Values estimated by a neural network

At the ML-r2SCAN with HSE06 band edges level, nitrogen substituting for arsenic in orthorhombic AsZn (space group Pbca) (remark: further charges may be stable) shows a (0/−1) charge transition level above the VBM of 0.62 eV. According to ML-r2SCAN with HSE06 band edges, magnesium substituting for gallium in tetragonal GaN4PZn2 (space group I-4) (remark: further charges may be stable) has a (0/−1) charge transition level above the VBM of 0.50 eV. According to ML-DD-RSH-CAM, a hydrogen interstitial in monoclinic AlO4P (space group Cm) (remark: further charges may be stable) has a (0/−1) charge transition level above the VBM of 7.48 eV. According to ML-r2SCAN with HSE06 band edges, lithium substituting for beryllium in tetragonal As4Be2GeSi (space group I-4) (remark: further charges may be stable) has a (0/−1) charge transition level above the VBM of 0.03 eV.